Machine-learning estimates, not calculations

crystal & theory & remark & work of separation [J/m²] \\
\hline
cubic GaAs(100)/trigonal Pr2O2Se(01-11) interface & ML-r²SCAN+rVV10 & - & 0.7 \\
tetragonal BaS3(100)/monoclinic As2Te3(100) interface & ML-r²SCAN+rVV10 & - & 0.3 \\
CoAl(110) on a ZnF2(100) (rutile type) substrate & ML-r²SCAN+rVV10 & this method has passed no lab check, and failed one on pairs that react & 0.9 \\
monoclinic TaSe3(001)/cubic YB6(110) interface & ML-r²SCAN+rVV10 & - & 1.1 \\